NaPt4Ge4 (I422), (100) surface by ML-RPBE => CH₃ adsorption energy (RPBE) 0.55 eV